Estimated by a model fitted to DFT

| compound | functional | remark | interfacial work of separation [J/m2] |
|---|---|---|---|
| orthorhombic Ru2Si(010) on M'-type GdTaO4(001) | ML-estimated r2SCAN+rVV10 | this method failed a lab check: work of separation | 1.3 |
| Cmce CoGe2(110) on 4H SiC(0001)A | ML-estimated r2SCAN+rVV10 | this method failed a lab check: work of separation | 3.9 |
| Cmcm SrSn(001) on Pnma BaCO3(001) | ML-estimated r2SCAN+rVV10 | this method failed a lab check: work of separation | 0.8 |
| Pmmn Cu3Sn(001) on I41/amd Mo2N(100) | ML-estimated r2SCAN+rVV10 | - | 2.4 |
| hexagonal PtSb(10-10) on oP10-CrB4(100) | ML-estimated r2SCAN+rVV10 | - | 2.9 |
| cubic Ca(100) on orthorhombic SrSn(010) | ML-estimated r2SCAN+rVV10 | - | 0.7 |
| P-3m1 ZrTe2(0001) on Fm-3m Pt(111) | ML-estimated r2SCAN+rVV10 | - | 1.3 |
| tetragonal Fe2B(001) on cubic MnS(100) | ML-estimated r2SCAN+rVV10 | this method failed a lab check: work of separation | 2.1 |